Estimates, from a fitted model

For each compound: ML-estimated band gap [electron-volts]; ML-estimated high-frequency dielectric constant
(PH$_{4}$)$_{2}$SnCl$_{6}$ = 4.31 3.1
KSbTe$_{0.2}$Se$_{1.8}$O$_{8}$ = 3.76 3.2
Fe$_{4}$Pd(SO$_{3}$)$_{4}$ = 2.35 3.6
H$_{0.6}$Mn$_{0.4}$ = 2.09 7.2
NaY$_{3}$SiSe$_{7}$ = 2.31 6.6
Ba$_{3.76}$Sr$_{0.24}$Sb$_{6}$O$_{19}$ = 3.56 3.3
In$_{2}$Se$_{1.9}$Te$_{1.1}$ = 1.56 6.1
Ba0.94Cd0.06LiSbS3 = 2.35 5.9
Ga$_{2}$Se$_{0.41}$Te$_{2.59}$ = 1.17 8
CsBi3O5 = 2.69 4.7
Cs$_{3}$PSe$_{3}$O$_{13}$ = 4.75 2.5
Co7(SnS3)5 = 0.70 13
Sr$_{3}$HfTi$_{2}$O$_{9}$ = 3.32 4.8
CsErCdSe3 = 2.53 5.2
Al$_{0.97}$Co$_{0.03}$N = 4.94 4.1
Sr3N2 = 0.99 6.0
Cs$_{2}$Ti(HO)$_{6}$ = 4.42 2.8
CrBi$_{2}$I$_{1.8}$Cl$_{0.2}$O$_{11}$ = 2.59 4.8
HgMgAsF = 1.27 9
Cs$_{3}$Pr$_{3}$P$_{4}$S$_{16}$ = 3.23 4.7
Ca$_{0.9}$Sr$_{0.1}$Ta$_{2}$N$_{4}$ = 1.49 10
SnZr0.41Ti0.59Se3 = 0.72 13
Na2TeSO6 = 4.54 2.8
YbCsCdS3 = 2.74 4.6